At the ML-r2SCAN+rVV10 with HSE06 band edges level, cubic CaSe (100) grown on tetragonal AlGaAs<sub>2</sub> (100) [zincblende (110)] shows a valence offset (film less substrate) of -0.82 eV.
At the ML-r2SCAN+rVV10 with HSE06 band edges level, cubic CuCl (110) grown on tetragonal CuBSe<sub>2</sub> (101) shows a valence offset (film less substrate) of -0.43 eV.